Estimates, from a fitted model

Columns: ML-estimated lattice part of the thermal conductivity [W/(m K)]; ML-estimated thermal conductivity λ [W/(m K)]; ML-estimated Debye temperature [K]
Mn3Pb2O2 2.9, 4.34, 190
CeSi3Te3AsN6 5.5, 3.76, 350
H7N7F 2.7, 1.95, 320
Be$_2$CdSc$_2$Se$_6$ 2.2, 1.77, 260
Ni$_2$Sb$_2$Zn 2.5, 37.4, 280
FRuSb$_6$ 1.4, 1.44, 220
AgS$_2$Sm 1.0, 0.94, 240
Ag$_3$Bi$_4$La$_3$ 1.3, 1.22, 210
Ni$_2$SiSnTb 6.1, 26.0, 340
Bi$_2$GeS$_4$ 0.71, 0.80, 200
AgAlGeS$_4$ 1.9, 0.84, 270
CrGe$_2$ 3.5, 3.87, 470
Gd$_2$S$_5$SrZn 1.2, 1.05, 280
Ni$_6$Ge$_{1.9}$P$_{1.1}$ 2.7, 20.5, 350